# ML estimates for known or invented materials (not simulated directly)

interface of NaSbO3 with CaZrO3 grown on YAlO3(001)
functional: an ML model of a dielectric-dependent hybrid+SOC
remark: this method failed a lab check
CBO (second layer relative to the first layer): 3.1 eV

Hf3Au on top of a-HfO2
functional: ML-r²SCAN
remark: a learned potential made the glass
work of separation W_sep without relaxation: 3.6 J/m²

SnCd2SiAs4 in I-4, osmium incorporated on the silicon sublattice
functional: an ML model of the study of a defect (r2SCAN+rVV10, against HSE06's band edges)
remark: further charges may be stable
E_form (mid-gap Fermi level, growth conditions favoring the defect): 2.5 eV

Co2CdO4 spinel
functional: ML-r2SCAN+U
remark: without LO-TO splitting
maximum zone-center phonon frequency (no LO-TO splitting): 702 cm^-1

crystalline Rh3Ti on top of a-Al2O3
functional: ML-r²SCAN
remark: a learned potential made the glass; this method failed a lab check
effective work function (EWF): 4.7 eV

Pb4Cd4MgCa3O16 in P-1
functional: ML-r2SCAN+rVV10
average electron effective mass: 0.3 m0

Be2Ti3MgLa3N9 in P3m1
functional: ML-r²SCAN
predicted electronic band gap: 0.5 eV

Ta4MnVGe3W2 in P4mm
functional: ML-r²SCAN
K0: 212 GPa

Mn2NiTe4 in Fd-3m
functional: ML-r²SCAN
K0: 55 GPa

Rb2TeO4 in Pnma, (010) surface plane, from the bulk band edges
functional: ML-HSE
E_vac − E_VBM: 7.9 eV

aluminum in platinum at 850 K
functional: ML-r²SCAN
free energy of grain boundary segregation: 0.0 eV

CoBaP in P4/nmm, (001) surface plane
functional: ML-r2SCAN+rVV10
E_vac − EF: 2.7 eV

hexagonal AlN(10-10)/trigonal CaZn2P2(0001) interface
functional: ML-r2SCAN+rVV10
remark: this method failed a lab check
work of separation (WoS): 1.4 J/m²

Ag2Y6Ca3H4O15 in P2_1
functional: ML-r²SCAN
modulus of rigidity: 47 GPa

interface of YGa0.25Sc0.75O3 with BiAlO3 grown on SrTiO3(001)
functional: an ML model of a dielectric-dependent hybrid+SOC
remark: this method failed a lab check
VBO (first layer relative to the second layer): -0.7 eV

Zr2LaF11 in Ibam
functional: ML-r²SCAN
modulus of rigidity: 40 GPa

Ti9CsC6O6 in R-3
functional: ML-r²SCAN
predicted electronic band gap: 0.0 eV

Ru2Ga3ScZr2 in Pmm2
functional: ML-r2SCAN, quasi-harmonic to first order
mean linear thermal expansion coefficient at 300 K from r2SCAN: 10 10⁻⁶/K

Tl(0001) on ZrN(110) (rock salt structure)
functional: ML-r2SCAN+rVV10
remark: this method failed a lab check
interfacial cleavage energy: 1.7 J/m²

melt-quenched amorphous Ge6As11Te61Se22
functional: an ML model of a learned potential
volumetric mass density: 5.2 g cm⁻³

Ir(111) on BaO-ended BaSnO3(001) (cubic perovskite structure)
functional: ML-r2SCAN+rVV10 with HSE06 band edges
electron Schottky barrier: 0.3 eV

Ga2H26C17N12 in P-42m, Ga on N's site
functional: ML-r2SCAN with HSE06 band edges
remark: further charges may be stable
donor level (+/0) above Ev: 2.0 eV

YSiF7 in Pmmn
functional: ML-HSE
predicted electronic band gap: 9.7 eV

TiCsON in Pbca, oxygen vacancy
functional: ML-r2SCAN with HSE06 band edges
remark: further charges may be stable
acceptor level (0/-) above Ev: 3.3 eV

melt-quenched amorphous 37.6Al2O3·23.9La2O3·29.1TiO2·9.4Ta2O5
functional: ML-r2SCAN+rVV10
remark: a learned potential made the glass
volumetric mass density: 5.0 g cm⁻³

AlN/In0.0625Al0.625Ga0.3125N on GaN(0001)
functional: ML-HSE06+SOC
remark: this method failed a lab check
CBO (second layer relative to the first layer): -0.9 eV

Bi2Po2O5(PoO3)2 in P21/c
functional: ML-r²SCAN
remark: without LO-TO splitting
maximum zone-center phonon frequency (no LO-TO splitting): 672 cm^-1

VTi3La2LiCs2O13 in P-1, (11-2) surface plane
functional: ML-r2SCAN+U+rVV10
E_vac − E_VBM: 5.7 eV

single-layer Sb2Te3 on a Ru(0001) electrode
functional: ML-r2SCAN+rVV10
ideal work of separation (unrelaxed): 2.0 J/m²

PrB6 in Pm-3m
functional: ML-r2SCAN, quasi-harmonic to first order
mean linear thermal expansion coefficient at 300 K from r2SCAN: 5 10⁻⁶/K

Sn2CaTe4Se in P2_1
functional: ML-r²SCAN
average electron effective mass: 0.4 m0

cubic PdCu3(111)/half-Heusler TmNiSb(110) interface
functional: ML-r2SCAN+rVV10
remark: this method failed a lab check
work of separation (WoS): 2.7 J/m²